Surrogate-model predictions

crystal	symmetry	system	method	remark	result
hexagonal La2O3	P-3m1	nearest-neighbor pair of a Si_La substitution and beryllium in place of one lanthanum atom	ML-predicted HSE06	shallow levels aren't counted	-3/-4 ionization level above the VBM 5.09 eV
wurtzite BeO	-	Ba on Be's site next to Y on Be's site	estimated HSE06	shallow levels aren't counted	-1/-3 charge-state transition energy above the VBM 8.97 eV
2H-MoS2	-	Ta on the Mo sublattice next to the Mg_Mo substitutional defect	ML-predicted HSE06	shallow levels aren't counted	thermodynamic charge transition level (0/-1) from the valence band 0.14 eV
cubic GaP	-	S_P-K_i pair	ML-predicted HSE06	shallow levels aren't counted	thermodynamic +2/0 level above the valence band 2.06 eV
rhombohedral LaAlO3	-	Na substituting for La directly beside the B_La substitutional defect	estimated HSE06	shallow levels aren't counted	+1/0 level relative to the VBM 0.46 eV
zinc-blende InP	-	As on the In sublattice as a nearest neighbour of Te occupying one P site	ML-HSE06	shallow levels aren't counted	+2/+1 charge-state transition energy above the VBM 0.12 eV
bixbyite Y2O3	-	Cd on Y's site next to Cu on Y's site	estimated HSE06	shallow levels aren't counted	transition level above valence band (-2/-3) 2.95 eV
monoclinic HfO2	-	extra Li atom between lattice sites as a nearest neighbour of substitutional Nb on the Hf site	surrogate HSE06	shallow levels aren't counted	energy of the +2/+1 transition above the valence band top 3.48 eV